ML-r²SCAN shifted to the HSE06 gap predicts that hexagonal Ba3(BO3)(PO4) (#186) has a Δn at 589 nm of 0.0150. ML-PBEsol predicts that hexagonal Ru3Pd (#194) has an unsigned degree of spin polarisation at EF of 4.5 %. ML-r²SCAN predicts that monoclinic Sc2NiPt6 (#12) has a mean atomic volume of 15.7 A^3/atom. ML-r²SCAN with HSE06 band edges predicts that P on Mg's site in BaMg2P2 (Pnma) (remark: further charges may be stable) has a (+/0) charge transition level below the CBM of 0.69 eV. ML-r²SCAN+rVV10 with HSE06 band edges gives a Br_S center in trigonal Pd3P2S8 (#164) (in the growth that favours it most) (remark: further charges may be stable) a formation energy in the -1 charge state with the Fermi level at the valence band maximum of 3.69 eV. ML-r²SCAN gives tetragonal La2MgIr4Ge3 (#115) an average sound velocity of 2.21 km/s. ML-r²SCAN gives YAlNi2Te3Pd5 (Fm-3m) a mean atomic volume of 18.5 A^3/atom. ML-r²SCAN gives tetragonal SrCaCu2F8 (#82) (at 300 K) a median τ of heat-carrying phonons of 3.39 ps.